Estimates, from a fitted model

For each compound: ML-estimated Debye temperature θ_D [kelvin]; ML-estimated average atomic volume [Å³]; ML-estimated thermal conductivity [W/(m K)]; ML-estimated highest optical mode frequency [meV]
IrSi2 is 307 15.0 44 43.2
V4Si is 502 13.3 16 45.8
Sr3V2Pd6 is 214 19.9 3.6 29.7
BiGeTe3 is 163 32 0.71 31.6
VB1.98O0.02 is 1100 7.8 80 118
RbBaF3 is 245 22 1.9 35.7
HgTe2 is 143 31 0.9 20.8
Cu0.025Ni0.025PdTe2 is 208 24 18 23.2
CeMg2Fe9 is 351 14.4 11 44.4
Pr3Pd4Si4 is 282 19.4 8 40.2
Be3Ga2Si6O18 is 732 11.7 9 147
Bi2PdIr0.3Pt0.7 is 159 22 14 23.1
EuRu2B2 is 343 14.5 12 81.3
CrAs2 (chromium diarsenide) is 431 16.1 6.4 39.5
TiN6 is 316 13.6 4.2 274
Te2Pd0.9Au0.1 is 207 24 15 23.0
BaCu2Sn0.8Ge0.2S2Se2 is 244 24 0.72 44.2
Ca3AlO is 395 23 11 36.2
ZrGa5Co is 374 16.1 32 34.1
YCo2Al2C is 481 13.9 9 77.6
Ba2In2O3 (P21/c) is 235 22 1.4 64.4
Sr2Mn2CuP2O2 is 314 16.2 2.5 60.9
NNbTaTiZr is 343 15.8 20 67.2
LaFeP is 321 19.6 3.6 41.4
MnRhSb3 is 233 22 2.7 28.4
Nb0.13Zr0.87 is 227 23 13 24.9
Ta5Al2Sn is 292 17.5 12 49.9
NdSi6Ag3H6N6O3 is 381 13.2 2.9 249
ZrLa3Pt5 is 192 22 5.6 23.9
Bi1.37Sb0.1375Zn0.4125Pt is 166 23 10 22.1
Y0.25La0.75Mn2.64Zn16.14In3.22 is 308 17.0 17 30.2
EuTe0.25Se0.75 is 214 31 2.2 18.1